Estimates for ideal, clean interfaces

Crystal & Theory & Remark & Result \\
\hline
P63/mmc Hf2S(10-12) on Fm-3m NiSi2(111) & estimated r2SCAN+rVV10 & - & work of interfacial separation 3.29 J/m² \\
hexagonal LiPd (10-10)/tetragonal GeO$_{2}$ (100) junction & estimated r2SCAN+rVV10 & this method failed a lab check: work of separation & work of interfacial separation 1.16 J/m² \\
cubic Nb$_{3}$Sn (100)/tetragonal ZnGeP$_{2}$ (100) junction & estimated r2SCAN+rVV10 & this method failed a lab check: work of separation & work of interfacial separation 3.19 J/m² \\
P4/nmm BaHBr(001) on P-3m1 SrMg2N2(0001) & estimated r2SCAN+rVV10 & - & work of interfacial separation 0.29 J/m² \\
Cu3Au-type VIr$_{3}$ (100)/hexagonal Hf$_{5}$Si$_{3}$ (10-10) junction & estimated r2SCAN+rVV10 & - & work of interfacial separation 5.96 J/m² \\
Fm-3m TmN(100) on Fd-3m La2Sn2O7(100) & estimated r2SCAN+rVV10 & - & work of interfacial separation 1.13 J/m² \\
P-3m1 TiSe2(0001) on C2/m BaBiO3(10-1) & estimated r2SCAN+rVV10 & this method failed a lab check: work of separation & work of interfacial separation 0.44 J/m² \\
monoclinic As$_{2}$Te$_{3}$ (001)/cubic SrF$_{2}$ (111) junction & estimated r2SCAN+rVV10 & - & work of interfacial separation 0.24 J/m² \\
cubic TaC (100)/cubic ErSb (100) junction & estimated r2SCAN+rVV10 & - & work of interfacial separation 1.3 J/m² \\
tetragonal Sn (100)/hexagonal MgB$_{2}$ (10-11) junction & estimated r2SCAN+rVV10 & - & work of interfacial separation 1.41 J/m² \\
R-3m LiCoO2(0001) on Pm-3m CsPbF3(100) & estimated r2SCAN+rVV10 & - & work of interfacial separation 0.97 J/m² \\
Pm-3m MgAu(110) on Pm-3m Ca3SnO(100) & estimated r2SCAN+rVV10 & this method failed a lab check: work of separation & work of interfacial separation 1.07 J/m² \\
AgMg (110) on top of rock salt-structured NbN (110) & estimated r2SCAN+rVV10 & this method has passed no lab check, and failed one on pairs that react & work of separation (WoS) 2.51 J/m² \\
rhombohedral PdCoO$_{2}$ (0001)/hexagonal GaS (0001) junction & estimated r2SCAN+rVV10 & this method failed a lab check: work of separation & work of interfacial separation 1.85 J/m² \\
P-3m1 Ta2C(10-10) on P63/mmc Ti3Al(10-10) & estimated r2SCAN+rVV10 & - & work of interfacial separation 5.81 J/m² \\
orthorhombic CaTi$_{2}$O$_{4}$ (001)/cubic FeSi (100) junction & estimated r2SCAN+rVV10 & this method failed a lab check: work of separation & work of interfacial separation 2.2 J/m² \\
I41/amd Zr9S2(001) on P3221 CaIr2P2(10-10) & estimated r2SCAN+rVV10 & this method failed a lab check: work of separation & work of interfacial separation 3.14 J/m² \\
cubic PtAl (100)/tetragonal CuBSe$_{2}$ (110) junction & estimated r2SCAN+rVV10 & this method failed a lab check: work of separation & work of interfacial separation 0.79 J/m² \\
orthorhombic ScSi (010)/face-centered cubic Al (100) junction & estimated r2SCAN+rVV10 & - & work of interfacial separation 1.88 J/m² \\
I-42d AgAlS2(101) on I-42d ZnGeAs2(100) & estimated r2SCAN+rVV10 & - & work of interfacial separation 0.86 J/m² \\
Fm-3m TaC(100) on Fd-3m Bi2Ru2O7(100) & estimated r2SCAN+rVV10 & - & work of interfacial separation 1.94 J/m² \\
P63/mmc BaNiO3(11-20) on Pm-3m Ca3SnO(100) & estimated r2SCAN+rVV10 & - & work of interfacial separation 1.71 J/m² \\
tetragonal Ti$_{5}$Te$_{4}$ (110)/stannite-type Cu$_{2}$CdSnTe$_{4}$ (101) junction & estimated r2SCAN+rVV10 & this method failed a lab check: work of separation & work of interfacial separation 0.83 J/m² \\
rhombohedral MgAl$_{2}$Se$_{4}$ (0001)/cubic ZnS (111)B junction & estimated r2SCAN+rVV10 & - & work of interfacial separation 0.25 J/m² \\